Rough figures, taken from calculations and perturbed at random

m-HfO2, Ca-for-Hf substitution adjacent to a C-for-O substitution by approximate HSE => binding energy (C_O^4+ + Ca_Hf^2- → (C_O–Ca_Hf)^2+, energy released on pairing) 2.47 eV
SiC [F-43m, #216], diffusion of the O_Si-V_Si complex, 3C, 2- charge state, unpaired electrons: 2 by approximate HSE (remark: If the spin changes on the way, to 0 unpaired electrons, the barrier in r2SCAN could be as low as 6.79 eV; If the spin changes on the way, to 0 unpaired electrons, the barrier in HSE06 could be as low as 6.85 eV; In r2SCAN, in the smaller cell, this record's own spin lies at only 7.41 eV at the highest saddle of the path with 0 unpaired electrons) => migration barrier in all three dimensions 8.06 eV
Ga2O3 [C2/m, #12], H hopping between interstitial positions, β-phase, 1+ charge state by approximate r²SCAN => migration barrier Em in the [0 1 0] direction 0.4 eV
GaN [P63mc, #186], diffusion of the Sn_Ga-V_Ga complex, wurtzite, 2- charge state by approximate HSE => (0 0 1) in-plane migration barrier 2.15 eV
wurtzite AlN [P63mc, #186], Mg-for-Al substitution adjacent to a C-for-N substitution by approximate HSE => Ec − ε(-/2-) 2.33 eV
Si [Fd-3m, #227], B hopping between interstitial positions, diamond-cubic, 1- charge state by approximate HSE => migration barrier in all three dimensions 0.41 eV